monoclinic Ag2SrF7 (C2/c, monoclinic), at a temperature of 300 K; ML-r²SCAN; lattice thermal conductivity including grain-boundary scattering (100 nm grains): 1.30 W/mK
orthorhombic Nb13Fe3 (Amm2, orthorhombic); ML-r²SCAN; ρ0λ along the best axis: 8.4 ×10⁻¹⁶ Ω m²